Machine-learning estimates, not calculations

With ML-estimated r2SCAN+rVV10, we obtain for YB$_{12}$(100) (Fm$\bar{3}$m) covered by MgB$_2$(0001) (P6/mmm) an interfacial work of separation of 4.13 J/m^2.

With ML-estimated r2SCAN+rVV10, we obtain for TmAu(100) (Pm$\bar{3}$m) covered by Nb$_5$N$_6$(10$\bar{1}$0) (P6$_3$/mcm) an interfacial work of separation of 4.15 J/m^2.

Calculations on Ti(0001) on top of B-terminated ScB$_2$(0001) (aluminium diboride type) with ML-estimated r2SCAN+rVV10 (remark: this method has passed no lab check, and failed one on pairs that react) yield an interfacial work of separation of 7.07 J/m^2.

Calculations on Bi$_2$MoO$_6$(100) (Pca2$_1$) covered by RbF(100) (Fm$\bar{3}$m) with ML-estimated r2SCAN+rVV10 yield an interfacial work of separation of 0.5 J/m^2.

Calculations on Ibam Ti6Ge5(110) on R-3c Ni3C(01-12) with ML-estimated r2SCAN+rVV10 yield an interfacial work of separation of 4.27 J/m^2.

With ML-estimated r2SCAN+rVV10, we obtain for CaZrO$_3$(100) (Pnma) covered by LaZn$_5$(10$\bar{1}$0) (P6/mmm) (remark: this method failed a lab check: work of separation) an interfacial work of separation of 1.78 J/m^2.

With ML-estimated r2SCAN+rVV10, we obtain for Ti(0001) on MgB2(10−11) (aluminium diboride structure) (remark: this method has passed no lab check, and failed one on pairs that react) an interfacial work of separation of 3.98 J/m^2.

With ML-estimated r2SCAN+rVV10, we obtain for TiGa$_3$(112) (I4/mmm) covered by Sc$_2$C(01$\bar{1}$1) (P$\bar{3}$m1) an interfacial work of separation of 2.25 J/m^2.

Calculations on C(111) (Fd$\bar{3}$m) covered by KSmS$_2$(0001) (R$\bar{3}$m) with ML-estimated r2SCAN+rVV10 yield an interfacial work of separation of 0.66 J/m^2.

Calculations on Pbcn W2C(101) on P63/mmc PdTe(0001) with ML-estimated r2SCAN+rVV10 yield an interfacial work of separation of 3.54 J/m^2.

With ML-estimated r2SCAN+rVV10, we obtain for FeSe$_2$(010) (Pnnm) covered by BeS(110) (F$\bar{4}$3m) an interfacial work of separation of 1.59 J/m^2.

With ML-estimated r2SCAN+rVV10, we obtain for Fm-3m Ni(100) on I4/mcm Cr5B3(001) an interfacial work of separation of 6.04 J/m^2.

With ML-estimated r2SCAN+rVV10, we obtain for TaNi$_3$(100) (Pmmn) covered by V$_2$AlC(0001) (P6$_3$/mmc) an interfacial work of separation of 5.19 J/m^2.

Calculations on P63/mcm Hf5Ge3(10-11) on P-3m1 Ni2In3(0001) with ML-estimated r2SCAN+rVV10 yield an interfacial work of separation of 2.46 J/m^2.

Calculations on Pb(111) (Fm$\bar{3}$m) covered by Ti$_6$Ge$_5$(010) (Ibam) with ML-estimated r2SCAN+rVV10 yield an interfacial work of separation of 1.63 J/m^2.

Calculations on Pt(001) on top of TiSi(110) (FeB type) with ML-estimated r2SCAN+rVV10 (remark: this method has passed no lab check, and failed one on pairs that react) yield an interfacial work of separation of 4.73 J/m^2.

With ML-estimated r2SCAN+rVV10, we obtain for Na(110) on Ti2N(110) (anti-rutile structure) (remark: this method has passed no lab check, and failed one on pairs that react) an interfacial work of separation of 1.16 J/m^2.

With ML-estimated r2SCAN+rVV10, we obtain for Nb$_3$Al$_2$C(110) (P4$_1$32) covered by PdTe$_2$(0001) (P$\bar{3}$m1) an interfacial work of separation of 1.94 J/m^2.

With ML-estimated r2SCAN+rVV10, we obtain for Ag$_2$SO$_4$(111) (Fddd) covered by NaTmS$_2$(0001) (R$\bar{3}$m) an interfacial work of separation of 1.05 J/m^2.

With ML-estimated r2SCAN+rVV10, we obtain for FeGa$_3$(111) (P4$_2$/mnm) covered by NbSe$_2$(0001) (P6$_3$/mmc) (remark: this method failed a lab check: work of separation) an interfacial work of separation of 1.25 J/m^2.

With ML-estimated r2SCAN+rVV10, we obtain for Ti$_5$Si$_3$(10$\bar{1}$0) (P6$_3$/mcm) covered by Nb$_5$Ge$_3$(110) (I4/mcm) an interfacial work of separation of 4.34 J/m^2.

With ML-estimated r2SCAN+rVV10, we obtain for TiSe$_2$(0001) (P$\bar{3}$m1) covered by MgAu(111) (Pm$\bar{3}$m) an interfacial work of separation of 1.14 J/m^2.

Calculations on MgTa$_2$O$_6$(100) (P4$_2$/mnm) covered by LaSF(001) (P4/nmm) with ML-estimated r2SCAN+rVV10 yield an interfacial work of separation of 0.94 J/m^2.

With ML-estimated r2SCAN+rVV10, we obtain for CuAu$_3$(100) (Pm$\bar{3}$m) covered by NiGe(011) (Pnma) an interfacial work of separation of 2.49 J/m^2.

Calculations on YB$_2$(10$\bar{1}$1) (P6/mmm) covered by W$_5$Si$_3$(100) (I4/mcm) with ML-estimated r2SCAN+rVV10 yield an interfacial work of separation of 2.76 J/m^2.

With ML-estimated r2SCAN+rVV10, we obtain for KLaS$_2$(10$\bar{1}$4) (R$\bar{3}$m) covered by Nb$_3$Sn(110) (Pm$\bar{3}$n) (remark: this method failed a lab check: work of separation) an interfacial work of separation of 1.51 J/m^2.

Calculations on La$_2$SiO$_5$(010) (P2$_1$/c) covered by ScN(100) (Fm$\bar{3}$m) with ML-estimated r2SCAN+rVV10 yield an interfacial work of separation of 0.87 J/m^2.

Calculations on MgAu(110) (Pm$\bar{3}$m) covered by Ta$_2$Ni(211) (I4/mcm) with ML-estimated r2SCAN+rVV10 yield an interfacial work of separation of 3 J/m^2.

Calculations on CoAl(110) on top of YB$_2$(10$\bar{1}$1) (aluminium diboride type) with ML-estimated r2SCAN+rVV10 (remark: this method has passed no lab check, and failed one on pairs that react) yield an interfacial work of separation of 3.03 J/m^2.

Calculations on Rb$_2$Se(110) (Fm$\bar{3}$m) covered by CaSe(100) (Fm$\bar{3}$m) with ML-estimated r2SCAN+rVV10 yield an interfacial work of separation of 0.39 J/m^2.

Calculations on PbSe(110) (Fm$\bar{3}$m) covered by Cs$_2$GeF$_6$(110) (Fm$\bar{3}$m) with ML-estimated r2SCAN+rVV10 yield an interfacial work of separation of 0.34 J/m^2.

Calculations on Ti(0001) (P6$_3$/mmc) covered by CoGe(100) (C2/m) with ML-estimated r2SCAN+rVV10 yield an interfacial work of separation of 4.44 J/m^2.